Calculated results with some random noise added

{"formula": "monoclinic HfO2", "case": "one O atom in an interstitial position immediately neighbouring the O interstitial", "xc": "approximate HSE06", "complex binding energy, O_i(-2) + O_i(0) → O_i–O_i(-2) [eV]": -0.18}
{"formula": "wurtzite GaN", "case": "aluminum atom occupying a gallium site paired with a missing gallium atom", "xc": "approximate HSE06", "binding energy of the complex formed via Al_Ga(0) + v_Ga(0) → Al_Ga–v_Ga(0) [eV]": -0.17}
{"formula": "4H-SiC", "sg": "P6_3mc, No. 186", "case": "complex of vanadium substituting for Si and Be substituting for Si", "xc": "approximate HSE06", "(-/2-) CTL above the VBM [eV]": 2.3}
{"formula": "α-Al2O3", "sg": "R-3c", "case": "complex of a C_O substitution and F replacing an O atom", "xc": "approximate HSE06", "depth of the +3/+2 level below the CBM [eV]": 5.71}